Estimated by a model fitted to DFT

Compound  Space group  Case  Method  Remark  Result
Al2O3  C2/m  Sn migration by the interstitial mechanism, θ-phase, charge +2  surrogate r2SCAN  -  migration barrier 1.23 eV
diamond cubic Si  No. 227  Fe–Fe defect pair (Fe_i–Fe_i)  estimated HSE06  -  binding energy (positive if they attract) (Fermi level at the conduction band's bottom) 0.35 eV
monoclinic ZrO2  -  C–Cl defect pair (C_Zr–Cl_O)  estimated HSE06  -  binding energy (positive if they attract) (C_Zr(0) + Cl_O(+1) → C_Zr–Cl_O(+1)) 1.98 eV
4H-SiC  -  vacancy-assisted diffusion of substitutional Li on Si sites, singly negative  estimated r2SCAN  -  migration barrier 4.23 eV
ferroelectric orthorhombic HfO2  -  Zr–Na defect pair (Zr_Hf–Na_i)  ML-predicted HSE06  shallow levels aren't counted  transition level above valence band (+1/0) 5.31 eV
wurtzite GaN  P63mc  C on N's site next to Se on N's site  ML-HSE06  shallow levels aren't counted  transition level above valence band (+1/0) 0.56 eV